Estimated by a model fitted to DFT

Crystal & Space group & System & Method & Result \\
\hline
HfO2 & Pca21 & interstitial K next to interstitial Ni & estimated HSE06 & fixed-charge binding energy for K_i(+1) + Ni_i(0) → K_i–Ni_i(+1) 0.19 eV \\
3C-SiC & - & vacancy-assisted Ba on C sites (with V_C) [+2] & ML-predicted HSE06 & migration barrier 5.04 eV \\
α-Al2O3 & - & 1NN complex of substitutional Be on the Al site with As occupying one O site & ML-HSE06 & energy gain upon As_O(+2) + Be_Al(-1) → As_O–Be_Al(+1) 2.19 eV \\